Rough figures, taken from calculations and perturbed at random

{"formula": "monoclinic HfO2", "sg": "P21/c", "case": "Lu_Hf substitutional defect directly beside a single O vacancy", "xc": "approximate HSE06", "energy lowering upon pairing, Lu_Hf(-1) + v_O(+2) → Lu_Hf–v_O(+1) [eV]": 0.78}
{"formula": "diamond cubic Si", "case": "V_Si vacancy beside N in place of one Si atom", "xc": "approximate HSE06", "remark": "the host may rearrange around v_Si(-2)", "complex binding energy with E_F at the conduction band's bottom [eV]": 1.94}
{"formula": "wurtzite GaN", "case": "substitutional S on the N site and As at a site normally held by N side by side", "xc": "approximate HSE06", "binding energy (positive if they attract) (Fermi level at mid-gap) [eV]": -0.29}
{"formula": "4H-SiC", "case": "Ga_Si substitutional defect and a single Cl atom replacing C on neighbouring sites", "xc": "approximate HSE06", "binding energy (positive if they attract) (between neutral defects) [eV]": 3.26}
{"formula": "monoclinic ZrO2", "case": "Ti at a site normally held by Zr as a nearest neighbour of substitutional Sc on the Zr site", "xc": "approximate HSE06", "remark": "the host may rearrange around Sc_Zr–Ti_Zr(+1)", "fixed-charge binding energy for Sc_Zr(0) + Ti_Zr(+1) → Sc_Zr–Ti_Zr(+1) [eV]": -0.06}
{"formula": "alpha-quartz SiO2", "sg": "P3221", "case": "complex of magnesium in place of one silicon atom and a F_i interstitial", "xc": "approximate HSE06", "remark": "Mg_Si–F_i(+2) can rearrange into a lower defect; the host may rearrange around Mg_Si–F_i(+2); Mg_Si–F_i can rearrange into a lower defect; the host may rearrange around Mg_Si(+1); a lower state of Mg_Si(+1) may be missing; F_i(+1) can rearrange into a lower defect; F_i can rearrange into a lower defect", "fixed-charge binding energy (q = +2) [eV]": 1.71}
{"formula": "HfZrO4", "sg": "Pc", "case": "nearest-neighbor pair of a missing O atom and an Y atom occupying a Hf site, an ordered alloy", "xc": "approximate HSE06", "binding energy (attraction positive) for Y_Hf(-1) + v_O(0) → Y_Hf–v_O(-1) [eV]": -0.07}
{"formula": "β-Ga2O3", "case": "first-neighbour pair formed by the N-on-O substitution and Al substituting for Ga", "xc": "approximate HSE06", "remark": "Al_Ga–N_O(+4) has rearranged away from the named sites; the host may rearrange around Al_Ga–N_O(+4)", "defect-pair binding energy for Al_Ga(0) + N_O(+4) → Al_Ga–N_O(+4) [eV]": 0.26}
{"formula": "α-Al2O3", "sg": "R-3c", "case": "C in place of one O atom next to F replacing an O atom", "xc": "approximate HSE06", "remark": "C_O–F_O(+4) may not be converged", "charge-conserving binding energy for C_O(+3) + F_O(+1) → C_O–F_O(+4) [eV]": -0.95}
{"formula": "hexagonal La2O3", "case": "missing lanthanum atom beside fluorine replacing an oxygen atom", "xc": "approximate HSE06", "remark": "F_O–v_La can rearrange into a lower defect", "binding energy (positive if they attract) (F_O(-1) + v_La(-3) → F_O–v_La(-4)) [eV]": 0.38}